Output of a DFT surrogate for known or invented materials.

## Ba2 Mo1 O6 Pt1 (space group #225)
ML-HSE06 results
predicted E_gap: 1.33 eV

## CoIrSb6 (space group Pmmn)
ML-HSE06 results
predicted E_gap: 0.07 eV

## Ag1 Cs3 Li1 Se6 Tc1 (space group #12)
ML-HSE06 results
predicted E_gap: 0.67 eV

## C₁₄H₁₅N₃OS (space group #4)
ML-HSE06 results
predicted E_gap: 3.86 eV

## Na2AgCuBr4 (space group Pmn21)
ML-HSE06 results
predicted E_gap: 2.93 eV

## Co1 O4 (space group #218)
ML-HSE06 results
predicted E_gap: 2.48 eV

## B1 N2 O6 P3 (space group #5)
ML-HSE06 results
predicted E_gap: 7.55 eV

## Gd12 Nb3 O28 P1 (space group #12)
ML-HSE06 results
predicted E_gap: 4.37 eV

## Al1 As6 Ni1 (space group #12)
ML-HSE06 results
predicted E_gap: 0.00 eV

## Be4 Mg1 Pd1 (space group #12)
ML-HSE06 results
predicted E_gap: 0.00 eV

## In5 Na1 S10 Tl4 (space group #87)
ML-HSE06 results
predicted E_gap: 1.93 eV

## H30 Nb6 O18 Pr24 Tb2 (space group #2)
ML-HSE06 results
remark: 4f levels left out
predicted E_gap: 0.10 eV